# ML estimates for materials that may not exist (not first-principles results)

Within ML-HSE06 hybrid DFT, YAg3Cl6 (P2_1/c, #14) is found to have a high-frequency relative permittivity of 3.47.
Within ML-r2SCAN meta-GGA, ZrTe2O8 (C2/c, #15) is found to have a high-frequency relative permittivity of 4.17.
La2DyO4I (P4/mmm, #123) was studied in ML-HSE06 hybrid DFT, where its high-frequency relative permittivity equals 4.30.
Within ML-r2SCAN meta-GGA, Li2PdF6 (P42/mnm) is found to have a high-frequency relative permittivity of 2.77.
Within ML-r²SCAN and r²SCAN+rVV10, CaSrF4 (P4/nmm, #129) is found to have a high-frequency relative permittivity of 2.23.
MoAsF6 (P-1, #2) was studied in ML-HSE06 hybrid DFT, where its high-frequency relative permittivity equals 2.57.
SbTaO4 (P2_1, #4) was studied in ML-r2SCAN meta-GGA, where its high-frequency relative permittivity equals 5.14.
Within ML-r2SCAN meta-GGA, LiNO3 (P4332) is found to have a r2SCAN electronic dielectric constant of 2.27.